| crystal | symmetry | method | shear modulus [GPa] |
|---|---|---|---|
| Zn2Sn3Sb2S13 | P-1 | ML-r²SCAN | 16.1 |
| LaY₈As₄Te₆ | #63 | ML-r²SCAN | 38.5 |
| MnZn₄CdSi₄Te₈S₂ | #163 | ML-r²SCAN | 20.4 |
| Na₃AsO₃S | #161 | ML-r²SCAN | 19.6 |
| TaV₃O₁₀ | #4 | ML-r2SCAN+U | 39.5 |
| Sc₃AuN | #74 | ML-r²SCAN | 68 |
| Ba2CuH6 | Fm-3m | ML-r²SCAN | 20.4 |
| V₁₁Ru₄ | #136 | ML-r²SCAN | 98 |
| Ba₄Sb₃O₁₀ | #139 | ML-r²SCAN | 62 |
| BiCd2SbO6 | R3 | ML-r²SCAN | 44.0 |
| BaPr₂MnS₅ | #140 | ML-r2SCAN+rVV10 | 34.8 |
| Mn₂SiO₄ | #141 | ML-r2SCAN+U | 62 |
| TlTi₈Nb₈Bi₇O₄₈ | #1 | ML-r²SCAN | 65 |
| Sc₄Mn₄Sn₈IrRu₃ | #1 | ML-r²SCAN | 49 |
| Ti₂RuO₅ | #15 | ML-r2SCAN+rVV10 | 88 |
| RbBa3Ca12Ta16O48 | Pmmm | ML-r²SCAN | 99 |